Estimates, from a fitted model

ML-estimated electrical resistivity [μΩ cm]:
Nd0.8Y0.2 (R-3m, No. 166): 83
MgSi (Cmcm, No. 63): 43.5
La0.94Gd0.06CrSb3: 112
Pt0.98Ir0.02: 13.7
GdIr3B: 93
Ti2PSe2: 131
Pt0.25Li23.75Si136 (Fd-3m): 53
C3Fe2Nb2: 138
Te9Hf: 128
EuMg2Ag: 29.6
Sr2Ga: 111
SmFe1.8Mn0.2Ge2: 265
YOs4As12: 561
LaAl2Ba0.75Ag2.25: 76
HfNi4P2: 118
Dy0.9Ho0.1: 114
FeIn: 112
Ta0.05Mo0.95: 6.8
Cr4CoSiF2: 210
PrSn2Pd2: 43.8
LuMg2Sn: 21.8
TiP2: 75
WIr2 (Pmn2_1, No. 31): 24.1